Estimates, from a fitted model

Table. ML-estimated effective electron mass [m0].
ZnS0.15Se0.85 | 0.150
Cd1.45Fe1.06Mg0.04Sn0.45O4 [Fd-3m] | 3.22
magnesium arsenide MgAs₂ | 0.283
Na₁₆Sr₂CdSn₂Sb₁₀ | 0.244
Cd₁.₀₈₇₅Sr₀.₃₆₂₅In₁.₁Sn₀.₄₅O₄ | 0.227
indium potassium telluride In₅KTe₈ | 0.184
Ba3PrRhO6 | 1.95
sodium mercury nitride NaHgN | 0.187
Sb₂S₀.₁₈Se₂.₈₂ | 0.363
Sr3N2 | 0.258
cadmium silicide Cd₂Si | 0.155
AgHS | 0.421
CdTeS₃ | 0.61
GaCuSe₁.₄S₀.₆ | 0.123
lanthanum gallium phosphide La₀.₉₉Ga₀.₀₁P | 0.173
Sr₄CN₂Cl₅ | 0.94